These calculated values have been blurred a little, so none is exact

A chlorine–nitrogen defect pair ($\mathrm{Cl_{C}}$–$\mathrm{N_{i}}$) in 4H-SiC (P6$_{3}$mc, no. 186) was studied in approximate HSE06 hybrid DFT (remark: N_i can rearrange into a lower defect), where its binding energy E$_{b}$ for neutral defects (> 0 is attractive) equals 3.17 eV.